crystal, symmetry, system, theory, result
Cr₂Ge₂O₇, No. 12, -, ML-r2SCAN+U, Curie Weiss temperature -9 K
Rh₃AlZn₂O₈, No. 166, absolute temperature 300 K, ML-r2SCAN+U, median lifetime (heat carriers) 47 ps
Al₁₀NbTaLa, No. 63, -, ML-r²SCAN, cohesive energy 4.5 eV/atom
InAl₂As₃, No. 12, -, ML-r²SCAN, vibrational free energy (600 K) -141 meV/atom